Estimated by a model fitted to DFT

Calculations on gallium-site lanthanum adjacent to arsenic-site sulfur (La_Ga–S_As) in zinc-blende gallium arsenide in #216 with ML-DFT-HSE06 yield a complex binding energy for La_Ga⁰ + S_As⁺¹ ⇌ (La_Ga-S_As)⁺¹ (positive means attraction) of 0.37 eV.